About these data: all values are estimated by a machine-learned model of the named method and are neither calculated nor measured. Some random noise has been added.

Checked the ML-predicted r2SCAN best-site segregation energy for the N interstitial at the plane of contact between HfC (rock salt) and SiGe(001) (remark: an idealized interface) and got about -3.9 eV.
The entry for the nearest-neighbour pair of interstitial Cl and one Ti atom in place of a host Ge atom in Ge records the ML-predicted HSE06 binding energy (energy released when two neutral defects form a neutral pair) as 1.0 eV.
Note that the ML-predicted HSE06 pair stabilization energy (energy saved by combining two neutral defects into a neutral complex) for the nearest-neighbour configuration of Ta substituting for W and O at a site normally held by S in monolayer WS2 is 0.71 eV.
The value we adopt for the ML-predicted r2SCAN+rVV10 work of separation (relaxed separated slabs minus the joined interface, per unit area, with the impurity on its preferred side) of Bi(0001) bonded to AlN(10-10) (wurtzite structure) with S at 4.6 atoms per nm² in between (remark: this method failed its lab check) is about 0.7 J/m2.
Evaluating the neutral-state binding energy for a complex of an extra Co atom between lattice sites and a single Mn interstitial at nearest-neighbour separation in Ge with ML-predicted HSE06 gives 1.03 eV.
Going by ML-predicted r2SCAN, the dopant segregation energy (best interface site relative to the semiconductor interior, negative if the interface is preferred) for an interstitial S atom where Y2Au meets Si(110) (remark: an idealized interface) should be -4.0 eV.
Using ML-predicted r2SCAN+rVV10, we find that the relaxed separation energy per unit area for the V(110)/TeO2(101) (paratellurite structure) junction incorporating 9.3 atoms of B per square nanometre (remark: this method failed a lab check: a work of adhesion's change between two substrates) is about 2.9 J/m2.
The ML-predicted HSE06 data give the pair stabilization energy (energy saved by combining two neutral defects into a neutral complex) for Ga substituting for Mo next to one Li atom adsorbed on the sheet in monolayer MoS2 as 1.6 eV.
[ML-predicted HSE06] The cumulative binding energy for a monovacancy with one Zn and three Te substituted in its first shell in silicon (remark: all defects neutral) is 10.2 eV.
The entry for the La (fcc)/SiGe(110) heterointerface hosting In on a host lattice site (remark: an idealized interface) records the ML-predicted r2SCAN solute segregation energy (energy with the dopant at its preferred interface site less that with it in the semiconductor) as about -0.9 eV.
ML-predicted r2SCAN | the Nb(110)/anti-CdI2-type Ta2C(0001) stack with C impurities at 3.0e14 cm⁻² between the layers (remark: not checked against measurements) | relaxed separation energy per unit area | about 5.3 J/m²
We consider Mo(110) on Ti-ended PbTiO3(100) (tetragonal perovskite structure) with F impurities at 1.4e15 cm⁻² trapped beneath the film (remark: this method failed a lab check: a work of adhesion's change between two substrates), for which the ML-predicted r2SCAN+rVV10 relaxed separation work is 0.7 J/m2.
